Values estimated by a neural network (not simulated directly):

1. largely disordered CaW on amorphous Al2O3: ML-r²SCAN (remark: a learned potential made the glass; this method failed a lab check) effective gate work function φ_m,eff 3.22 eV
2. film of ZnHf on amorphous SiO₂: ML-r²SCAN (remark: a learned potential made the glass; this method failed a lab check) effective gate work function φ_m,eff 3.91 eV